Estimated by a model fitted to DFT

{"compound": "α-quartz SiO2", "system": "nearest-neighbor pair of Y substituting for Si and substitutional Hf on the Si sublattice", "method": "ML-estimated HSE06", "binding energy (Fermi level at mid-gap) [eV]": -0.07}
{"compound": "HfZrO4", "space_group": "Pc", "system": "nearest-neighbour configuration of Fe on the Zr sublattice and one Sr atom in place of a host Hf atom, an ordered alloy", "method": "ML-predicted HSE06", "charge-conserving binding energy for Fe_Zr(-1) + Sr_Hf(0) → Fe_Zr–Sr_Hf(-1) [eV]": 0.83}
{"compound": "silicon", "system": "C atom occupying a Si site next to a P_Si substitution", "method": "ML-predicted HSE06", "binding energy evaluated at mid-gap [eV]": -0.57}
{"compound": "SiGe, ordered as zinc blende (the real alloy is random)", "system": "Sn_Ge substitution paired with an O atom at an interstitial site", "method": "ML-predicted HSE06", "binding energy (positive if they attract) (between neutral defects) [eV]": 0.02}
{"compound": "4H-SiC", "system": "complex of B at a Si site and F replacing a C atom", "method": "surrogate HSE06", "neutral complex dissociation energy [eV]": 4.21}
{"compound": "α-Al2O3", "space_group": "R-3c", "system": "nearest-neighbor pair of Ca at an Al site and a Be_Al substitution", "method": "ML-HSE06", "stabilization energy of the pair in Be_Al(+1) + Ca_Al(+1) → Be_Al–Ca_Al(+2) [eV]": 0.88}
{"compound": "zinc-blende GaAs", "system": "Li substituting for Ga paired with the Li_Ga substitutional defect at nearest-neighbour distance", "method": "ML-predicted HSE06", "stabilization energy of the pair in Li_Ga(-2) + Li_Ga(-1) → Li_Ga–Li_Ga(-3) [eV]": -0.27}
{"compound": "polar orthorhombic HfO2", "system": "Li_Hf-F_i complex", "method": "surrogate HSE06", "binding energy of the pair in charge state -1 [eV]": 1.7}